| formula | symmetry | method | remark | result |
|---|---|---|---|---|
| GaCrTe3 | #62 | ML-r2SCAN+rVV10 | - | electron effective mass 1.22 m₀ |
| double-layer Ni2PTe2 | - | ML-r2SCAN+rVV10 | this method failed a lab check | work of adhesion 0.361 J/m^2 |